Output of a DFT surrogate for known or invented materials (not simulated directly)

compound & symmetry & theory & remark & result \\
\hline
Pr₂O₂S(011̄1) [P3̄m1]/CaSO₄(001) [Cmcm] heterostructure, lattice match 2 & - & ML-r2SCAN+rVV10 with HSE06 band edges & 4f levels left out & valence offset (film less substrate) 2.51 eV \\
Ag₂O(110) [Pn3̄m]/Cu₃VSe₄(110) [P4̄3m] heterostructure & - & ML-r2SCAN+rVV10 with HSE06 band edges & - & valence offset (film less substrate) -0.03 eV \\
La₃Mg₂Zr₄Pd₂₇ & Pc & ML-r²SCAN & - & plasma frequency 2.88 eV \\
KₓAg₁₋ₓTaO₃ (x = 0.5)/LaInO₃, strained to LaScO₃ (001) & - & an ML model of a dielectric-dependent hybrid with spin–orbit coupling & this method failed a lab check & electron barrier from the first layer into the second 1.27 eV \\